According to ML-r²SCAN, Ca2Si2Sb3P (C2) has a hole eff. mass of 0.36 mₑ.